Machine-learning estimates, not calculations

When a Ni(110)/ThNi$_2$(0001) junction is calculated with estimated r2SCAN+rVV10, the work of separation is 4.94 J m-2.

We ran estimated r2SCAN+rVV10 on Fm-3m LaBi(100) on Fm-3m NbN(100) and found that its work of separation is 1.17 J m-2.

When P6422 TaSi2(10-11) on I4/mmm La2O2Te(101) is calculated with estimated r2SCAN+rVV10 (remark: this method failed a lab check: work of separation), the work of separation is 0.92 J m-2.

We ran estimated r2SCAN+rVV10 on a ScGe(010)/Ti$_8$C$_5$(01$\bar{1}$2) junction and found that its work of separation is 2.21 J m-2.

When a Pt(111)/MgTe$_2$(100) junction is calculated with estimated r2SCAN+rVV10 (remark: this method failed a lab check: work of separation), the work of separation is 1.89 J m-2.

We ran estimated r2SCAN+rVV10 on Ca(111) on CoSi(110) (FeSi structure) (remark: this method has passed no lab check, and failed one on pairs that react) and found that its work of separation is 2.45 J m-2.

We ran estimated r2SCAN+rVV10 on a CuS(0001)/Hf$_5$Te$_4$(110) junction and found that its work of separation is 1.57 J m-2.

When an Ag(111)/CaSnF$_6$(11$\bar{2}$0) junction is calculated with estimated r2SCAN+rVV10 (remark: this method failed a lab check: work of separation), the work of separation is 0.47 J m-2.

When P6/mmm HfB2(10-11) on P-6m2 MoP(0001) is calculated with estimated r2SCAN+rVV10, the work of separation is 4.78 J m-2.

We ran estimated r2SCAN+rVV10 on P6/mmm YSi2(10-11) on P6222 NbSi2(10-11) and found that its work of separation is 2.23 J m-2.

When an YF$_3$(010)/Ga$_2$Se$_3$(010) junction is calculated with estimated r2SCAN+rVV10, the work of separation is 0.33 J m-2.

We ran estimated r2SCAN+rVV10 on a TbVO$_4$(100)/Cs$_2$O(0001) junction and found that its work of separation is 0.45 J m-2.

When Fm-3m Pt(100) on P42/mnm RuIn3(001) is calculated with estimated r2SCAN+rVV10 (remark: this method failed a lab check: work of separation), the work of separation is 3.3 J m-2.

When P63/mmc Zr3Al3C5(0001) on P213 RhSi(111) is calculated with estimated r2SCAN+rVV10, the work of separation is 3.53 J m-2.

We ran estimated r2SCAN+rVV10 on a TaTe$_4$(110)/ZrMo$_2$(110) junction and found that its work of separation is 2.6 J m-2.

We ran estimated r2SCAN+rVV10 on an YRh$_2$(111)/MgB$_9$N(0001) junction (remark: this method failed a lab check: work of separation) and found that its work of separation is 4.38 J m-2.

We ran estimated r2SCAN+rVV10 on a Ni$_3$P(110)/RuAl(100) junction and found that its work of separation is 4.65 J m-2.

We ran estimated r2SCAN+rVV10 on P213 RhSi(110) on P21/m ZrSe3(001) (remark: this method failed a lab check: work of separation) and found that its work of separation is 0.85 J m-2.

We ran estimated r2SCAN+rVV10 on Fm-3m Li2S(111) on P-3m1 CaMg2Sb2(0001) and found that its work of separation is 0.48 J m-2.

When a Sn(110)/AlPO$_4$(0001) junction is calculated with estimated r2SCAN+rVV10 (remark: this method failed a lab check: work of separation), the work of separation is 0.89 J m-2.

We ran estimated r2SCAN+rVV10 on a TaIr$_3$(110)/K$_3$OI(110) junction (remark: this method failed a lab check: work of separation) and found that its work of separation is 0.63 J m-2.

When F-43m BAs(100) on Fm-3m NaBr(100) is calculated with estimated r2SCAN+rVV10, the work of separation is 0.2 J m-2.

We ran estimated r2SCAN+rVV10 on Fm-3m Al(111) on P63/mmc NiAs(10-10) and found that its work of separation is 1.64 J m-2.

When a CsCl(100)/LiRhO$_2$(10$\bar{1}$4) junction is calculated with estimated r2SCAN+rVV10, the work of separation is 0.64 J m-2.